Values estimated by a neural network for real and hypothetical materials

[ML-r2SCAN shifted to the HSE06 gap] BaCu2O8V2 in I-42d: predicted blueshift of the absorption onset from the bandgap = 0.026 eV
[ML-r2SCAN shifted to the HSE06 gap] Cs5HO5Zr in C2/m: direct absorption onset at α = 1 μm⁻¹ = 4.72 eV
[ML-DFT (r2SCAN)] PFePd6 in P4/mmm: Fermi-level DOS including spin-orbit effects = 0.459 per eV per atom
[ML-r2SCAN+rVV10] Zr3Sr2LaGe6 in C2/m: elastic stiffness C44 = 52.9 GPa
[ML-DFT (r2SCAN)] Ca3Al3NbHf2O14 in P321, (10-10) surface, from the bulk band edges: conduction band minimum below the vacuum level = 3.07 eV
[ML-DFT (r2SCAN)] ordered ScIn0.25Ga0.75 in Pmmm: mean acoustic wave velocity = 2.96 km s⁻¹
[ML-DFT (r2SCAN)] Ga3N3Ta4V2 in C2/c: bandgap calculated with spin–orbit coupling (SOC) = 0.00 eV
[ML-DFT (r2SCAN)] NTa3Zn3 in Fd-3m: absorption cross section per unit volume of a small sphere in water from 700 to 1350 nm = 5.11 μm²/μm³
[ML-r2SCAN+rVV10 shifted to the HSE06 gap] C11H16Ge2O5S in P-1: direct absorption onset at α = 10 μm⁻¹ = 4.79 eV
[ML-r2SCAN+rVV10] Eu2Ge2SrZn2 in R-3m: mean acoustic wave velocity = 2.46 km s⁻¹
[ML-r2SCAN+U] As6CoO24Ti3Y2 in P1: spacing between the uppermost valence band and the next one of like spin = 0.048 eV
[ML-DFT (r2SCAN)] ClOSSb in P21: P-wave velocity V_P = 2.61 km s⁻¹
[ML-DFT (r2SCAN)] CaGa4Rh5Te6 in P-1: Young's modulus = 101 GPa
[ML-DFT (r2SCAN)] HfO6Ti2 in Cm: max. shear d coefficient = 62 pC/N
[ML-DFT (r2SCAN)] Ra3B2O6 in I4/mmm: bandgap calculated with spin–orbit coupling (SOC) = 3.19 eV
[ML-DFT (r2SCAN)] BeNa2S4Si in I-4: hole DOS mass m_dh = 1.54 m_0
[ML-r2SCAN shifted to the HSE06 gap] Ba2O7Ta2 in C2/m: n_∞ = 1.76
[ML-DFT (r2SCAN)] Ir5Y3 in Cmcm: max. plasma freq. = 2.82 eV
[ML-DFT (r2SCAN)] Ba2InLi4Sn in P-3m1: interband ε_2 at 1.25 eV = 15.8
[ML-DFT (r2SCAN)] AuNi2Ti in I-4m2: interband ε_2 at 2 eV = 35.1
[ML-DFT (r2SCAN)] In4Se3Te2 in P-3m1: reflectance at 650 nm = 32.8 %
[ML-DFT (r2SCAN)] PtRhSb2 in C2/m: real part of the relative permittivity at 633 nm = -6.1
[ML-r2SCAN+rVV10] LaSe5Sr4 in I4/mmm: reflectivity at the bottom of the spectral dip = 9.3 %
[ML-r2SCAN+rVV10] In3S15Sc2Sr6Y in P21: E_CB2 − E_CB1 = 0.03 eV